Estimates, from a fitted model

Columns: ML-estimated average atomic volume [Å³/atom]; ML-estimated Debye temperature [K]; ML-estimated rigidity modulus [GPa]; ML-estimated formation enthalpy [eV atom⁻¹]; ML-estimated melting point [K]
Rh0.7Co0.3 is 13.12 450 120 0.02 1776
CaNiIr3O8 (R-3m, #166) is 11.20 360 60 -1.3 1601
Na2InSi4HO11 is 12.23 490 35 -2.7 1294
DyAsSe is 21.9 280 49 -1.6 1912
Rb2P2H2O7 is 14.58 290 14 -2.2 763
Rb3Nb2I9 is 40.0 110 6.6 -1.1 900
Sr2CoO3 is 14.99 400 53 -2.5 1872
Er4As6O21 is 12.72 450 59 -2.4 1598